Surrogate-model predictions

* Pm-3m VRh3(110) on P63/mmc Sr(0001): surrogate r2SCAN+rVV10 W_sep 2.84 J/m²
* trigonal AgScSe2 (10-12)/rhombohedral YOF (0001): surrogate r2SCAN+rVV10 W_sep 0.52 J/m²
* orthorhombic Nb2B3 (010)/cubic PbTe (100): surrogate r2SCAN+rVV10 (remark: this method failed a lab check: work of separation) W_sep 2.04 J/m²
* fcc Pd (100)/cubic ZrRh3 (111): surrogate r2SCAN+rVV10 W_sep 4.16 J/m²
* cubic FeNi3 (110)/orthorhombic Sr2PdO3 (001): surrogate r2SCAN+rVV10 (remark: this method failed a lab check: work of separation) W_sep 1.79 J/m²
* cubic Ca (110)/fcc Cu (111): surrogate r2SCAN+rVV10 W_sep 2.05 J/m²
* I-42m V3S(110) on Pm-3m MgAu(110): surrogate r2SCAN+rVV10 W_sep 2.1 J/m²
* cubic TiIr3 (111)/cubic Mg2Sn (111): surrogate r2SCAN+rVV10 (remark: this method failed a lab check: work of separation) W_sep 2.49 J/m²
* Zn (0001) on top of LaPO4 (010): surrogate r2SCAN+rVV10 (remark: this method failed a lab check: a work of adhesion's change between two substrates) W_sep 0.38 J/m²
* Fm-3m ZrN(100) on Fd-3m Bi2Ir2O7(100): surrogate r2SCAN+rVV10 W_sep 2.81 J/m²
* orthorhombic Pd2B (010)/TiSi2 (111) [Fddd]: surrogate r2SCAN+rVV10 W_sep 2.76 J/m²
* fcc Cu (100)/orthorhombic OsP2 (010): surrogate r2SCAN+rVV10 (remark: this method failed a lab check: work of separation) W_sep 2.86 J/m²